Crystal, Symmetry, Case, Method, Result
CaRhZn11, C2/m, -, ML-r2SCAN, maximum ρλ over the transport axes 17.4 ×10⁻¹⁶ Ω m²
OsOCl₂, "Immm, no. 71", -, ML-r2SCAN+rVV10, "m*h,∥c 14.1 mₑ"
TaMoO₄, "Cmmm, no. 65", -, ML-r2SCAN+U, energy of the next same-spin conduction band above the lowest conduction band 0.84 eV
Na₃Cr₂VO₆, "C2/m, no. 12", -, ML-r2SCAN+U, zero-point energy 67.5 meV atom⁻¹
Al₄GeTe, "P4/nmm, no. 129", -, ML-LDA, mass density 4.07 g/cm3
Mg₂UTeO₈, "P2₁/c, no. 14", -, ML-HSE06, sub-gap reflectivity R 0.098
InRh₃, "P6₃/mmc, no. 194", -, ML-r2SCAN, phonon cut-off frequency ν_max 231 cm^-1
Ba₃Mg₅B₆Pd₆Rh, "P4/mmm, no. 123", -, ML-r2SCAN, Im ε_inter at ħω = 1.5 eV 14.8
Y₃BiSe₃, "R3c, no. 161", neutral Se vacancy, ML-r2SCAN, total magnetic moment change ΔM upon vacancy formation -0.002 μB
Mg₂AlNbO₆, "R3, no. 146", -, ML-r2SCAN, largest squared thickness coupling factor 4.77 %
CuIn2Si2N5, C2, -, ML-r2SCAN, net magnetic moment μ 0.000 μ_B/atom
"tetragonal BiOF(001)/rhombohedral TeO₃(011̄2) interface, lattice match 4", -, -, ML-r2SCAN+rVV10, interface dipole (ID) -2.11 eV